Estimated by a model fitted to DFT

Crystal	Symmetry	Case	Functional	Remark	Result
4H-SiC	-	Ag_C substitutional defect in the first coordination shell of the Bi_C substitutional defect	surrogate HSE06	shallow levels aren't counted	0/-1 ionization level above the VBM 2.05 eV
sphalerite ZnSe	-	Mg_Zn substitutional defect as a nearest neighbour of N occupying one Se site	ML-HSE06	-	energy released by the reaction Mg_Zn(0) + N_Se(-1) → Mg_Zn–N_Se(-1) 0.4 eV
Si	-	Ta interstitial [+3], diamond-cubic	ML-r2SCAN	-	migration barrier 1.9 eV
monoclinic HfO2	P21/c	Cd on Hf's site next to interstitial N	estimated HSE06	shallow levels aren't counted	transition level for -1/-3 relative to the VBM 3.25 eV
C	-	mobile interstitial Cl, q = 0, diamond-cubic	ML-estimated r2SCAN	-	kinetic barrier to long-range diffusion 1.71 eV
crystalline InGaZnO4, with Ga and Zn ordered in rows	-	N on O's site next to W on Ga's site	estimated HSE06	-	binding energy (positive if they attract) (N_O(-1) + W_Ga(+2) → N_O–W_Ga(+1)) 1.49 eV
m-ZrO2	-	La on Zr's site next to interstitial O	surrogate HSE06	shallow levels aren't counted	thermodynamic +2/+1 level above the valence band 0.56 eV
zinc-blende GaAs	F-43m	Sc_Ga-Ti_Ga complex	ML-estimated HSE06	-	energy lowering upon pairing, Sc_Ga(0) + Ti_Ga(+1) → Sc_Ga–Ti_Ga(+1) 0.05 eV